Approximate values from a learned model for real and hypothetical materials:

- (100)-oriented Rb2PbZnF6 surface [Fm-3m], from the bulk band edges: ML-HSE06 IP 5.86 eV
- La2In5Bi3Se15 [Pnma]: ML-HSE06 predicted bandgap 1.63 eV
- V4MnRe5 [P4/mmm]: ML-r2SCAN free-carrier plasma frequency 4.92 eV
- Pm-3m SrTl(110) on F-43m TiNiSn(110), fit 2: ML-r2SCAN+rVV10 with HSE06 band edges (remark: this method failed a lab check) φBn 0.09 eV